Surrogate-model predictions

ML-estimated r²SCAN+rVV10 gives C2/m TiO(001) on Fm-3m Au(100) a work per unit area to separate the interface into two free surfaces of 2.35 J/m^2.